Machine-learning estimates, not calculations

{"compound": "P63/mmc Mo2GaC (10-10) on a Fm-3m HfN (100) substrate", "method": "surrogate r²SCAN+rVV10", "work of separation W_sep [J m-2]": 3.1}
{"compound": "Pm-3m TbMg (110) on an I4/mcm Mo5Ge3 (101) substrate", "method": "surrogate r²SCAN+rVV10", "work of separation W_sep [J m-2]": 2.9}
{"compound": "Pm-3m MgPd(100) on F-43m BeS(100)", "method": "surrogate r²SCAN+rVV10", "remark": "this method failed a lab check: work of separation", "work of separation W_sep [J m-2]": 1.5}
{"compound": "P63/mmc Zn (10-10) on an I4/mcm Hf2Si (001) substrate", "method": "surrogate r²SCAN+rVV10", "work of separation W_sep [J m-2]": 3.5}
{"compound": "P6222 TaGe2(0001) on F-43m ErNiSb(110)", "method": "surrogate r²SCAN+rVV10", "remark": "this method failed a lab check: work of separation", "work of separation W_sep [J m-2]": 2.5}
{"compound": "R-3c Ti2O3 (0001) on a P63mc PbI2 (0001) substrate", "method": "surrogate r²SCAN+rVV10", "remark": "this method failed a lab check: work of separation", "work of separation W_sep [J m-2]": 0.2}
{"compound": "Cmcm FeAl6(001) on I4/mmm TiH2(101)", "method": "surrogate r²SCAN+rVV10", "work of separation W_sep [J m-2]": 1.8}
{"compound": "Fm-3m ScB12 (110) on an Ibam Ba2ZnBi2 (110) substrate", "method": "surrogate r²SCAN+rVV10", "remark": "this method failed a lab check: work of separation", "work of separation W_sep [J m-2]": 1.6}
{"compound": "Fm-3m Ca (110) on a Fm-3m HfN (100) substrate", "method": "surrogate r²SCAN+rVV10", "work of separation W_sep [J m-2]": 1.1}
{"compound": "P63/mmc Tc (10-10) on a R-3m KSmS2 (0001) substrate", "method": "surrogate r²SCAN+rVV10", "remark": "this method failed a lab check: work of separation", "work of separation W_sep [J m-2]": 0.4}
{"compound": "interface between Pb (001) and HfSiO4 (101) (zircon type)", "method": "surrogate r²SCAN+rVV10", "remark": "this method failed a lab check: a work of adhesion's change between two substrates", "work of separation W_sep [J m-2]": 0.7}
{"compound": "Imm2 Cu2SnTe3(101) on Pm-3m LiTl(111)", "method": "surrogate r²SCAN+rVV10", "work of separation W_sep [J m-2]": 1}